Surrogate-model predictions (not first-principles results).

ML-r2SCAN meta-GGA run on RuMnGe₄ (I4/mcm, #140) finished: C66 = 78.7 GPa
ML-r2SCAN shifted to the HSE06 gap run on AgYFr₃ClF₉ (P2₁, #4) finished: photon energy at which the direct absorption coefficient reaches 10 μm⁻¹ = 2.36 eV